Estimated by a model fitted to DFT

* ZrTe(11-20) on Gd3BiO3(001): ML-r²SCAN+rVV10 (remark: this method failed a lab check: work of separation) work of separation W_sep 1.49 J m⁻²
* Pm-3m MgAu(110) on R-3m KHoS2(10-14): ML-r²SCAN+rVV10 (remark: this method failed a lab check: work of separation) work of separation W_sep 0.82 J m⁻²
* Ni2B(110) on NbTe4(100): ML-r²SCAN+rVV10 work of separation W_sep 1.86 J m⁻²
* PtSn(10-11) on SiTe2(10-10): ML-r²SCAN+rVV10 work of separation W_sep 1.63 J m⁻²
* Ta2B(101) on HfTe3(001): ML-r²SCAN+rVV10 work of separation W_sep 2.17 J m⁻²
* MoC(11-20) on Ni3C(01-12): ML-r²SCAN+rVV10 work of separation W_sep 4.16 J m⁻²
* Pm-3m TmMg(110) on I-42d SiO2(110): ML-r²SCAN+rVV10 (remark: this method failed a lab check: work of separation) work of separation W_sep 2.81 J m⁻²
* interface between Be(0001) and CoSi2(111) (fluorite type): ML-r²SCAN+rVV10 (remark: this method has passed no lab check, and failed one on pairs that react) work of separation W_sep 2.55 J m⁻²